Estimates for ideal, clean interfaces

With ML-estimated r²SCAN+rVV10, we obtain for P4/mmm TiAlN2(001) [rock salt (100)] on Fm-3m Na2Te(110) (remark: this method failed a lab check: work of separation) a separation work of 0.6 J/m2.
With ML-estimated r²SCAN+rVV10, we obtain for Pa-3 MgTe2 (100) covered by P2/c InTaO4 (010) a separation work of 1.1 J/m2.
With ML-estimated r²SCAN+rVV10, we obtain for Pm-3n Mo3Ge(100) on Fm-3m HoTe(100) a separation work of 2 J/m2.
With ML-estimated r²SCAN+rVV10, we obtain for Pnna BiTaO4 (010) covered by I4/m Hf5Te4 (110) (remark: this method failed a lab check: work of separation) a separation work of 0.7 J/m2.
With ML-estimated r²SCAN+rVV10, we obtain for Pmc21 ScAlN2 (110) [wurtzite (10-10)] covered by P63/mmc Os (0001) (remark: this method failed a lab check: work of separation) a separation work of 2.6 J/m2.
With ML-estimated r²SCAN+rVV10, we obtain for Fm-3m HoN (100) covered by F-43m LiZnP (110) a separation work of 0.9 J/m2.
Calculations on P63/mmc V2AlC (0001) covered by I4/mmm NbGa3 (101) with ML-estimated r²SCAN+rVV10 yield a separation work of 4.3 J/m2.
With ML-estimated r²SCAN+rVV10, we obtain for Pd(001) on SiO2(100) (rutile structure) (remark: this method failed a lab check: a work of adhesion's change between two substrates) an ideal work of separation (W_sep) of 0.5 J/m2.